NiSiP3 (Cc) was studied in ML-DFT (r2SCAN), where its elastic modulus c11 equals 210 GPa.

Within ML-DFT (r2SCAN), MnSn4S8 (C2/m) is found to have an elastic modulus c11 of 79 GPa.

Within ML-DFT (r2SCAN), PdIrSn2 (P-3m1) is found to have an elastic modulus c11 of 172 GPa.

Within ML-DFT (r2SCAN), LaAl3Zn11Sn7 (Pmm2) is found to have an elastic modulus c11 of 104 GPa.

Within ML-DFT (r2SCAN), Y8Ge5N (I-4) is found to have an elastic modulus c11 of 152 GPa.

Within ML-r2SCAN+rVV10, Ag2Al2O3S (C2) is found to have an elastic modulus c11 of 149 GPa.

Within ML-DFT (r2SCAN), Ca22In2Sn12Ir7Pd3 (Amm2) is found to have an elastic modulus c11 of 98 GPa.

Ti4AgGa (I422) was studied in ML-DFT (r2SCAN), where its elastic modulus c11 equals 168 GPa.

Zr5Zn2Al (I4/mmm) was studied in ML-DFT (r2SCAN), where its elastic modulus c11 equals 143 GPa.

Ca2LaAg4 (Immm) was studied in ML-DFT (r2SCAN), where its elastic modulus c11 equals 66 GPa.

Mn2Mo3PbO9 (I-42d) was studied in ML-r2SCAN+U, where its elastic modulus c11 equals 232 GPa.

Ba6RhAg (R-3) was studied in ML-DFT (r2SCAN), where its elastic modulus c11 equals 21 GPa.

CeTiSe4 (I41md) was studied in ML-DFT (r2SCAN), where its elastic modulus c11 equals 109 GPa.

Within ML-DFT (r2SCAN), PdHf15N8 (Imm2) is found to have an elastic modulus c11 of 352 GPa.

Co2Te12Ir18Rh3 (P3) was studied in ML-DFT (r2SCAN), where its elastic modulus c11 equals 243 GPa.

Within ML-DFT (r2SCAN), Ca4LaY3Mg5Fe9 (P4/mmm) is found to have an elastic modulus c11 of 85 GPa.

Within ML-DFT (r2SCAN), ordered TiSn0.5Si1.5 (C2221) is found to have an elastic modulus c11 of 259 GPa.

Within ML-r2SCAN+rVV10, Tm4Bi3Te (Cmmm) is found to have an elastic modulus c11 of 131 GPa.

Within ML-DFT (r2SCAN), SrNiGa5 (P2/m) is found to have an elastic modulus c11 of 127 GPa.

Within ML-r2SCAN+rVV10, W3TcSe2S6 (P3m1) is found to have an elastic modulus c11 of 229 GPa.

Within ML-DFT (r2SCAN), Y3Th3MgSc16In (Cmmm) is found to have an elastic modulus c11 of 89 GPa.

Ru3NSi4 (Pmm2) was studied in ML-DFT (r2SCAN), where its elastic modulus c11 equals 404 GPa.

MnPtCuGa (F-43m) was studied in ML-DFT (r2SCAN), where its elastic modulus c11 equals 155 GPa.

Y2Ru5SnSi2 (P4/mbm) was studied in ML-DFT (r2SCAN), where its elastic modulus c11 equals 294 GPa.